Estimated by a model fitted to DFT

Calculations on migration of the Ta interstitial in diamond-cubic Si [Fd-3m, No. 227] (q = +3) with ML-estimated HSE06 yield a migration barrier of 1.81 eV.
With surrogate r2SCAN, we obtain for diffusion of the Nb_Ge-V_Ge complex in diamond-cubic Ge [Fd-3m, No. 227] (q = -2) a migration barrier of 1.35 eV.
With ML-estimated HSE06, we obtain for Re migration by the interstitial mechanism in SiC [P63mc] (4H, charge 0) a migration barrier of 2.22 eV.
Calculations on the Mn_Hf–Na_Hf complex in monoclinic HfO2 with ML-HSE06 yield an association energy for neutral pair from neutral constituents (energy released on pairing) of 1.1 eV.